formula; space group; case; theory; unrelaxed E_form [eV]
Sc3Zr4Tc16Al; P3m1; neutral Tc vacancy, Tc-rich; ML-DFT (r2SCAN); 2.22
Ca-Zn-In compound CaZnIn; P63/mmc, No. 194; neutral calcium-site vacancy, under calcium-rich conditions; ML-DFT (r2SCAN); 2.36
tin difluoride (SnF2); P42/mnm, No. 136; neutral fluorine-site vacancy, under fluorine-rich conditions; ML-DFT (r2SCAN); 5.4
Zn-In compound ZnIn2; I4/mcm, No. 140; neutral indium-site vacancy, under indium-rich conditions; ML-DFT (r2SCAN); 0.56
V-In compound VIn2; Fddd, No. 70; neutral indium-site vacancy, under indium-rich conditions; ML-DFT (r2SCAN); 1.55
Na5Tb4Ge4O16F; I-4; neutral Na vacancy, Na-rich; ML-DFT (r2SCAN); 5.2
Ga-Pd compound Ga3Pd5; P4/mmm, No. 123; neutral palladium-site vacancy, under palladium-rich conditions; ML-DFT (r2SCAN); 1.29
In4B6O15; R3; neutral In vacancy, In-rich; ML-DFT (r2SCAN); 10.9
Lu2Mn2Zn5Pt3O10; C2/m; neutral Lu vacancy, Lu-rich; ML-r2SCAN+rVV10; 11.5
Ta2Zn; I4/mcm; neutral Zn vacancy, Zn-rich; ML-DFT (r2SCAN); 2.70
Ca-Sn compound CaSn4; I4/mmm, No. 139; neutral calcium-site vacancy, under calcium-rich conditions; ML-DFT (r2SCAN); 2.22
scheelite-type sodium cerium double molybdate; I-4, No. 82; neutral oxygen-site vacancy, under oxygen-rich conditions; ML-DFT (r2SCAN); 5.5
Ag2InAlO4; P-3m1; neutral Al vacancy, Al-rich; ML-DFT (r2SCAN); 13.2
iridium germanide Ir3Ge; Pm-3m, No. 221; neutral iridium-site vacancy, under iridium-rich conditions; ML-DFT (r2SCAN); 1.20
ordered AlAs0.5Sb0.5; P-4m2, No. 115; neutral arsenic-site vacancy, under arsenic-rich conditions; ML-r2SCAN+rVV10; 4.64
Ti4C3Sb; R-3m, No. 166; neutral antimony-site vacancy, under antimony-rich conditions; ML-DFT (r2SCAN); 1.28
Sc3NiC4; Immm; neutral Sc vacancy, Sc-rich; ML-DFT (r2SCAN); 4.72
manganese silicide Mn7Si13; P-1, No. 2; neutral manganese-site vacancy, under manganese-rich conditions; ML-r2SCAN+U; 2.62
Mg3(VSe4)2; P21/c; neutral Mg vacancy, Mg-rich; ML-DFT (r2SCAN); 4.43
Y-Pd-Zn compound Y3Pd4Zn7; P-62m, No. 189; neutral palladium-site vacancy, under palladium-rich conditions; ML-DFT (r2SCAN); 1.91
Sc-Al-Sn compound Sc5Al5Sn; P-6m2, No. 187; neutral tin-site vacancy, under tin-rich conditions; ML-DFT (r2SCAN); 2.83
RaHf5RuSO13; Immm, No. 71; neutral ruthenium-site vacancy, under ruthenium-rich conditions; ML-DFT (r2SCAN); 5.7
CuNiAl4; Pmma; neutral Al vacancy, Al-rich; ML-DFT (r2SCAN); 1.43
sodium antimony hexafluoride (NaSbF6); Ia-3, No. 206; neutral fluorine-site vacancy, under fluorine-rich conditions; ML-DFT (r2SCAN); 4.65
Ti-Pd-Zn compound Ti6PdZn3; P21/m, No. 11; neutral zinc-site vacancy, under zinc-rich conditions; ML-DFT (r2SCAN); 2.20
Ru-Pd compound RuPd; Pmma, No. 51; neutral ruthenium-site vacancy, under ruthenium-rich conditions; ML-DFT (r2SCAN); 1.68
zirconium nickel phosphide Zr2Ni12P7; P-6, No. 174; neutral zirconium-site vacancy, under zirconium-rich conditions; ML-DFT (r2SCAN); 3.15
iron gallium carbide Fe3GaC; R-3m, No. 166; neutral gallium-site vacancy, under gallium-rich conditions; ML-DFT (r2SCAN); 2.31
Lu-Fe-Ga compound LuFeGa; Pnma, No. 62; neutral lutetium-site vacancy, under lutetium-rich conditions; ML-DFT (r2SCAN); 3.38
YZnSn2; P4/mmm; neutral Sn vacancy, Sn-rich; ML-DFT (r2SCAN); 0.69
ScCu2Al; Fm-3m; neutral Sc vacancy, Sc-rich; ML-DFT (r2SCAN); 2.82
copper beryllium gallium selenide CuBe2GaSe4; I-4, No. 82; neutral selenium-site vacancy, under selenium-rich conditions; ML-DFT (r2SCAN); 4.41